Machine-learning estimates, not calculations

With estimated r²SCAN+rVV10, we obtain for TbN(100)/MgSe(100) an ideal work of separation (W_sep) of 0.66 J/m^2.

With estimated r²SCAN+rVV10, we obtain for Fd-3m YPt2(110) on Cmce BaSiN2(010) (remark: this method failed a lab check: work of separation) an ideal work of separation (W_sep) of 1.59 J/m^2.